Estimates for ideal, clean interfaces

estimated r²SCAN+rVV10 gives P63/mmc Ru2B3(10-12) on P63/mmc PdTe(10-11) an interface separation energy of 2.48 J/m².

estimated r²SCAN+rVV10 gives a tetragonal Pt3Ge(101)/rhombohedral Sb(0001) junction an interface separation energy of 1.47 J/m².

estimated r²SCAN+rVV10 predicts that a cubic BN(110)/orthorhombic YAlO3(100) junction has an interface separation energy of 2.08 J/m².

estimated r²SCAN+rVV10 predicts that the Ca(001)/wurtzite-structured BeO(11−20) interface (remark: this method failed a lab check: a work of adhesion's change between two substrates) has a work of interfacial separation per unit area of 0.52 J/m².

estimated r²SCAN+rVV10 predicts that a tetragonal Cu2ZnGeSe4(001)/cubic SrN2O6(100) junction has an interface separation energy of 0.34 J/m².

estimated r²SCAN+rVV10 predicts that Sr(001) on NiGe(011) (MnP structure) (remark: this method has passed no lab check, and failed one on pairs that react) has a work of interfacial separation per unit area of 2.05 J/m².

estimated r²SCAN+rVV10 predicts that a trigonal CaMg2Sb2(0001)/cubic HoN(100) junction has an interface separation energy of 0.88 J/m².

estimated r²SCAN+rVV10 predicts that a cubic Li(100)/orthorhombic InI(010) junction (remark: this method failed a lab check: work of separation) has an interface separation energy of 0.63 J/m².

estimated r²SCAN+rVV10 gives a hexagonal YGa2(0001)/cubic SrS(100) junction (remark: this method failed a lab check: work of separation) an interface separation energy of 0.75 J/m².

estimated r²SCAN+rVV10 predicts that a hexagonal Ho(0001)/orthorhombic ZrSi2(010) junction has an interface separation energy of 3.62 J/m².

estimated r²SCAN+rVV10 predicts that a cubic MgPd(100)/hexagonal CuS(0001) junction has an interface separation energy of 2.16 J/m².

estimated r²SCAN+rVV10 predicts that a cubic LaCd(100)/cubic Co2MnSi(110) junction has an interface separation energy of 3.01 J/m².

estimated r²SCAN+rVV10 predicts that a hexagonal Tb(10-10)/hexagonal Mg(0001) junction has an interface separation energy of 1.73 J/m².

estimated r²SCAN+rVV10 gives I4122 CdAs2(110) on P42/mnm SnO2(100) an interface separation energy of 0.81 J/m².

estimated r²SCAN+rVV10 predicts that a hexagonal MgMoN2(0001)/rhombohedral MnTiO3(01-12) junction has an interface separation energy of 2.29 J/m².

estimated r²SCAN+rVV10 gives the Cu(001)/Ti-ended 312 MAX-structured Ti3AlC2(0001) interface (remark: this method has passed no lab check, and failed one on pairs that react) a work of interfacial separation per unit area of 4.26 J/m².

estimated r²SCAN+rVV10 predicts that a tetragonal NbIr(110)/cubic TiCoSb(110) junction (remark: this method failed a lab check: work of separation) has an interface separation energy of 4.06 J/m².

estimated r²SCAN+rVV10 gives a tetragonal RuO2(100)/orthorhombic Zr3AlN(001) junction an interface separation energy of 5.73 J/m².

estimated r²SCAN+rVV10 predicts that a cubic HfW2(100)/cubic Bi2Ru2O7(100) junction has an interface separation energy of 5.45 J/m².

estimated r²SCAN+rVV10 predicts that a trigonal Mg3Sb2(10-11)/orthorhombic BaCu2S2(001) junction has an interface separation energy of 1.05 J/m².

estimated r²SCAN+rVV10 gives a hexagonal NbSi2(0001)/tetragonal MoO2(101) junction an interface separation energy of 2.67 J/m².

estimated r²SCAN+rVV10 gives the Pd(001)/molybdenum disilicide-structured MoSi2(001) interface (remark: this method has passed no lab check, and failed one on pairs that react) a work of interfacial separation per unit area of 4.85 J/m².

estimated r²SCAN+rVV10 gives a hexagonal Ru(0001)/cubic HfW2(111) junction an interface separation energy of 5.98 J/m².

estimated r²SCAN+rVV10 gives a cubic Cu(100)/monoclinic Ir4Si5(10-1) junction an interface separation energy of 3.22 J/m².

estimated r²SCAN+rVV10 gives a cubic Mg2Si(111)/TiO2(100) [P42/mnm] junction an interface separation energy of 1.02 J/m².

estimated r²SCAN+rVV10 predicts that a tetragonal TiSb2(110)/orthorhombic ZrSi(001) junction has an interface separation energy of 2.11 J/m².

estimated r²SCAN+rVV10 predicts that a tetragonal ZrS(001)/hexagonal Na3As(0001) junction (remark: this method failed a lab check: work of separation) has an interface separation energy of 0.31 J/m².

estimated r²SCAN+rVV10 predicts that a hexagonal MoC(10-10)/cubic HoMg(100) junction has an interface separation energy of 4.01 J/m².

estimated r²SCAN+rVV10 predicts that a tetragonal CuAlSe2(110)/tetragonal Ga2AsP(112) [zincblende (110)] junction has an interface separation energy of 1.48 J/m².

estimated r²SCAN+rVV10 gives a cubic Nb3Te(111)/cubic Nb3Au(111) junction an interface separation energy of 4.63 J/m².

estimated r²SCAN+rVV10 predicts that a trigonal Hf2N2S(01-11)/SiO2(110) [I-42d] junction has an interface separation energy of 1.68 J/m².

estimated r²SCAN+rVV10 gives an orthorhombic Cr3C2(001)/cubic NbC(100) junction an interface separation energy of 3.54 J/m².